Estimated by a model fitted to DFT

ML-estimated r2SCAN+rVV10 gives P-62m Pd2Ge(10-10) with a P6/mmm AlB2(10-12) overlayer an ideal work of separation of 2.95 J/m^2.

ML-estimated r2SCAN+rVV10 predicts that P-43m Cu3VSe4(110) with a P42/nmc Nb4O5(100) overlayer (remark: this method failed a lab check: work of separation) has an ideal work of separation of 1.59 J/m^2.

ML-estimated r2SCAN+rVV10 gives P63/mmc InSe(0001) with a Pm-3m ScAl3(100) overlayer (remark: this method failed a lab check: work of separation) an ideal work of separation of 0.67 J/m^2.

ML-estimated r2SCAN+rVV10 gives Fm-3m ScS(100) on Im-3 IrAs3(100) (remark: this method failed a lab check: work of separation) an ideal work of separation of 1.51 J/m^2.

ML-estimated r2SCAN+rVV10 predicts that Fm-3m Au(100) with a Fm-3m ErSb(100) overlayer has an ideal work of separation of 1.81 J/m^2.

ML-estimated r2SCAN+rVV10 gives P-3m1 PdTe2(0001) with a Pm-3n V3Sb(100) overlayer an ideal work of separation of 2.42 J/m^2.

ML-estimated r2SCAN+rVV10 gives P6/mmm HfB2(10-11) on Fm-3m CoO(100) (remark: this method failed a lab check: work of separation) an ideal work of separation of 1.84 J/m^2.

ML-estimated r2SCAN+rVV10 gives Pm-3m Ti3InN(100) with a Fm-3m Pt(100) overlayer an ideal work of separation of 5.18 J/m^2.